Properties predicted by machine learning for real and hypothetical materials

ML-DFT-r2SCAN predicts that orthorhombic cerium thorium oxide (CeTh3O8) [Pmmm, orthorhombic] has an electron effective mass along c of 15 m₀.
ML-DFT-r2SCAN gives orthorhombic SrSi2O5 [Pbam, orthorhombic] an electron effective mass along c of 0.5 m₀.
ML-r2SCAN+rVV10 predicts that Rb2VSnTe5 [P21] has an electron effective mass along c of 1.6 m₀.
ML-r2SCAN+rVV10 predicts that monoclinic francium lithium lanthanum bromide (FrLiLaBr5) [C2/c, monoclinic] has an electron effective mass along c of 20 m₀.
ML-DFT-r2SCAN predicts that SrGaSbO [P63mc] has an electron effective mass along c of 1.9 m₀.
ML-r2SCAN+U predicts that rhombohedral Ra2YSO6 [R-3m, rhombohedral] has an electron effective mass along c of 1.4 m₀.
ML-DFT-r2SCAN predicts that hexagonal gadolinium magnesium indium sulfide (Gd3MgInS7) [P63, hexagonal] has an electron effective mass along c of 4 m₀.
ML-DFT-r2SCAN gives ZnCoIO6 [Pnma] an electron effective mass along c of 1.4 m₀.